Estimates, from a fitted model

Each compound, then its ML-estimated band gap energy [electronvolts]
K0.6Na0.4CaVO4: 3.74
Rb2ZrI2Cl4: 2.87
CuSb0.52Bi0.48S2: 1.17
BiCuTe: 0.30
MnBi0.05As3.95Se7: 1.24
CsInSe3 [P2_1/c]: 2.00
Mg2SiGeP4: 2.12
Li2Na3YO4: 5.10
La0.7Gd0.3HI2: 3.62
La3CuSnO7: 2.67
Al4Fe2Ge5O18: 3.63
LiLu(PSe3)2: 2.08
Ba2NdO6Ta: 4.36
InBiMo3O9: 1.07
HoYb2ClO4: 3.68
KTeF: 1.67
LiTbSe2: 2.58
ScRbSe2: 2.40
AlSe0.06S1.94NCl4: 3.23
PdMo3Se7I6 [P2_1/c]: 1.05
Nd0.25Sm0.75Te2N: 0.61
Sn0.71Er0.29O2: 3.99
Sr2B0.98Au0.02N2F [Pnma]: 3.63
HfNi0.3Pd0.7Bi0.028O3: 1.97
RuSO: 1.48
CsLaMgSe3: 3.07
Zn0.9S0.7Ga0.1P0.3: 2.51
Er0.99Lu0.01LaMo2O9: 3.47
LiTe2Dy [P-42_1m]: 1.63
TcBr0.4Cl3.6: 1.45
Rb2TeI2Br4 [Fm-3m]: 1.65
Cd12Fe8Ge17O58: 2.67